| Compound | Space group | Functional | Remark | Result |
|---|---|---|---|---|
| SrLaHfTaO7 | Imma | ML-r2SCAN | - | effective mass (holes) 2.2 m_e |
| cubic ErSb(100)/hexagonal La(0001) | - | ML-r²SCAN+rVV10 | this method failed a lab check | work of separation 1.6 J/m² |